To the reader: each result here is what a machine-learned model estimates the named functional would give, not a calculation or measurement. Some random noise has been added.

The value we adopt for the surrogate HSE binding energy of the complex for neutral defects (energy cost of separating the pair) of the Si-Hf pair (Si_As–Hf_i) in zinc-blende gallium arsenide (F-43m) is 2.2 eV.
With surrogate r²SCAN, the segregation energy for Be occupying one Si site at the interface of Si(100) with an overlayer of CaAl2 (remark: an idealized interface) is -1.44 eV.
The short answer is that the surrogate r²SCAN work of adhesion (energy per area to part the interface into relaxed surfaces, leaving the impurity where the energy is lower) for TiN(001) on ReB2(11-20) (rhenium diboride type) with O at a coverage of 0.62 ML where the two meet (remark: not checked against measurements) is 1.5 J/m2.
For a system consisting of a complex of a boron dopant on a silicon site and a manganese interstitial (B_Si–Mn_i) in zinc-blende SiGe (F-43m, cubic, ordered mixed crystal), the surrogate HSE complex binding energy (> 0 is attractive) for neutral defects is 1.2 eV.
For a vacancy of Ga next to Cr on Ga's site in β-Ga2O3 (C2/m), we find the surrogate HSE binding energy of the complex (positive means attraction) for neutral defects to be about 2.8 eV.
Modelling a nearest-neighbor H_{Si}–Ru_{i} pair in zinc-blende Si0.5Ge0.5 (alloy with ordered site occupancy) with surrogate HSE, one finds that the binding energy (positive if they attract) (between neutral defects) is 2.9 eV.
For reference, the surrogate r²SCAN+rVV10 interfacial work of separation for a film of Rh(111) on LaAlO3(10-10) (rhombohedral perovskite type) with H at 0.38 monolayer coverage at the interface (remark: this method failed a lab check: a work of adhesion's change between two substrates) is 1.16 J/m2.
For F at an interstitial site held at a dopant-vacancy complex of composition S2V in diamond-cubic Ge (Fd-3m), surrogate HSE gives the interstitial binding energy (relative to the existing neutral cluster and a distant neutral interstitial, positive if bound) as 1.86 eV.
What does surrogate r²SCAN give for the interface segregation energy (referenced to the dopant inside the semiconductor, negative if the best interface site attracts it) of the Sb_Si substitutional defect located at the SiGe(100)/a-Hf0.9Si0.1O1.45N0.36 boundary (remark: an idealized interface; a learned potential made the glass)? about -0.6 eV.
